According to ML-r2SCAN with HSE06 band edges, C<sub>N</sub> in tetragonal MgGa<sub>2</sub>GeN<sub>4</sub> [I-42m, #121] (remark: further charges may be stable) has a (0/-) thermodynamic transition level above the valence band edge of 1.80 eV.